These calculated values have been blurred a little, so none is exact

## alpha-quartz silica, nearest-neighbor Hᵢ–Mg_{Si} pair
approximate DFT-HSE06 results
remark: Mg_Si–H_i(-3) is lower with its parts further apart; the host may rearrange around Mg_Si–H_i(-3); Mg_Si–H_i(-3) may not be converged
(-3/-1) defect level above the top of the valence band: 8 eV

## AlN (aluminum nitride), nearest-neighbor V_{N}–S_{N} pair
approximate DFT-HSE06 results
(-1/0) defect level above the top of the valence band: 4.68 eV

## monoclinic HfO2 (P21/c), Sn on Hf's site next to W on Hf's site
approximate DFT-HSE06 results
(-2/0) defect level above the top of the valence band: 4.34 eV

## 3C-silicon carbide, Al_{Si} center
approximate DFT-HSE06 results
remark: Al_Si(0) may not be converged
(-1/0) defect level above the top of the valence band: -0.2 eV